Li5NCl2 (space group R-3m, no. 166) by ML-DFT (r2SCAN) → mean phonon frequency 310 cm-1
K3NaBeCl6 (space group R-3c, no. 167) by ML-r2SCAN+U+rVV10 → mean phonon frequency 169 cm-1
K2Ge2O5 (space group C2/c, no. 15) by ML-r2SCAN+rVV10 → mean phonon frequency 345 cm-1
Rb2Li3F5 (space group Ibam, no. 72) by ML-DFT (r2SCAN) → mean phonon frequency 259 cm-1
VP2 (space group Pmmn, no. 59) by ML-DFT (r2SCAN) → mean phonon frequency 306 cm-1
Sr2CaAl2P4 (space group C2/m, no. 12) by ML-r2SCAN+rVV10 → mean phonon frequency 220 cm-1
Ag3TaF8 (space group C2/c, no. 15) by ML-DFT (r2SCAN) → mean phonon frequency 229 cm-1
Li2MoS4 (space group Pnma) by ML-r2SCAN+rVV10 → mean phonon frequency 235 cm-1
AlTaO4 (space group P2/c) by ML-DFT (r2SCAN) → mean phonon frequency 432 cm-1
Tl2RuCl6 (space group Fm-3m, no. 225) by ML-r2SCAN+rVV10 → mean phonon frequency 145 cm-1
MnSnVO6 (space group Pca21, no. 29) by ML-r2SCAN+U → mean phonon frequency 389 cm-1
MgCr7(SO4)12 (space group P1, no. 1) by ML-r2SCAN+U → mean phonon frequency 510 cm-1